Machine-learning estimates, not calculations

* Gd3BiO3(20-1) covered by Hf5Te4(100): surrogate r²SCAN+rVV10 (remark: this method failed a lab check: work of separation) work of separation (WoS) 1.58 J/m2
* tetragonal ZrO2(100) covered by PdCu3(100): surrogate r²SCAN+rVV10 (remark: this method failed a lab check: work of separation) work of separation (WoS) 1.46 J/m2
* Mo3Al2C(100) covered by Ti5Se4(110): surrogate r²SCAN+rVV10 work of separation (WoS) 2.27 J/m2
* TbZn(111) covered by MgPd(111): surrogate r²SCAN+rVV10 work of separation (WoS) 2.87 J/m2
* I4/mmm WSi2(110) on R-3m Ba2PCl(01-12): surrogate r²SCAN+rVV10 (remark: this method failed a lab check: work of separation) work of separation (WoS) 0.84 J/m2
* NiAl(110)/ZrO2(110) (polar orthorhombic hafnia type): surrogate r²SCAN+rVV10 (remark: this method failed a lab check: a work of adhesion's change between two substrates) interfacial cleavage energy 1.65 J/m2
* TiAl3(101) covered by ZrSi(111): surrogate r²SCAN+rVV10 work of separation (WoS) 2.59 J/m2
* Zr3Al3C5(0001) covered by Fe3O4(110): surrogate r²SCAN+rVV10 work of separation (WoS) 2.72 J/m2
* P42/mnm MoO2(100) on Cmcm MgTi2O5(001): surrogate r²SCAN+rVV10 (remark: this method failed a lab check: work of separation) work of separation (WoS) 1.73 J/m2
* Ag2GeS3(100) covered by hexagonal C(0001): surrogate r²SCAN+rVV10 (remark: this method failed a lab check: work of separation) work of separation (WoS) 0.29 J/m2
* P21/m PbTi3O7(001) on Pbam Ca2SnO4(010): surrogate r²SCAN+rVV10 work of separation (WoS) 1.59 J/m2
* Fm-3m Co(110) on I4/mcm Nb5Ge3(110): surrogate r²SCAN+rVV10 work of separation (WoS) 4.71 J/m2
* Fe3O4(100) covered by TaMoN(001): surrogate r²SCAN+rVV10 work of separation (WoS) 2.42 J/m2
* ZrSiO4(110) covered by TbPO4(110): surrogate r²SCAN+rVV10 work of separation (WoS) 1.43 J/m2
* P4/mbm V3B2(100) on Pm-3m NiAl(110): surrogate r²SCAN+rVV10 work of separation (WoS) 3.92 J/m2
* Fm-3m Ag(111) on Pnma MoGe2(100): surrogate r²SCAN+rVV10 work of separation (WoS) 2.05 J/m2
* Fm-3m ZrO2(111) on R-3m RbDyO2(0001): surrogate r²SCAN+rVV10 work of separation (WoS) 0.29 J/m2
* Ba2ZnAs2(010) covered by NbIr(101): surrogate r²SCAN+rVV10 (remark: this method failed a lab check: work of separation) work of separation (WoS) 1.68 J/m2
* KPrS2(0001) covered by hexagonal CdSe(0001)A: surrogate r²SCAN+rVV10 work of separation (WoS) 0.34 J/m2
* Pnnm CaCl2(110) on Pm-3m BaZrO3(110): surrogate r²SCAN+rVV10 work of separation (WoS) 1.1 J/m2
* As2Te3(100) covered by CaCO3(10-14): surrogate r²SCAN+rVV10 work of separation (WoS) 0.24 J/m2
* ScRh3(110) covered by Ta5B6(010): surrogate r²SCAN+rVV10 work of separation (WoS) 5.68 J/m2
* SrSn2As2(0001) covered by VP(10-10): surrogate r²SCAN+rVV10 work of separation (WoS) 0.67 J/m2
* Ge(111) covered by PtSi(011): surrogate r²SCAN+rVV10 (remark: this method failed a lab check: work of separation) work of separation (WoS) 2.03 J/m2
* Fd-3m LiGa(111) on P63mc CdS(0001)A: surrogate r²SCAN+rVV10 (remark: this method failed a lab check: work of separation) work of separation (WoS) 1.5 J/m2
* R32 Ni3Se2(11-20) on R-3m GaGeTe(0001): surrogate r²SCAN+rVV10 (remark: this method failed a lab check: work of separation) work of separation (WoS) 1.06 J/m2
* Ca2ZnN2(001) covered by CoB(210): surrogate r²SCAN+rVV10 (remark: this method failed a lab check: work of separation) work of separation (WoS) 1.32 J/m2
* LaRh(010) covered by PtTe2(0001): surrogate r²SCAN+rVV10 work of separation (WoS) 1.3 J/m2
* LaGa2(10-12) covered by Mo(110): surrogate r²SCAN+rVV10 work of separation (WoS) 2.99 J/m2
* Sr(111)/X1 oxyorthosilicate-type La2SiO5(100): surrogate r²SCAN+rVV10 (remark: this method failed a lab check: a work of adhesion's change between two substrates) interfacial cleavage energy 0.76 J/m2
* NdGaO3(001) covered by Co2MnSi(110): surrogate r²SCAN+rVV10 (remark: this method failed a lab check: work of separation) work of separation (WoS) 1.67 J/m2
* Ca(100) covered by TiAl3(101): surrogate r²SCAN+rVV10 work of separation (WoS) 1.9 J/m2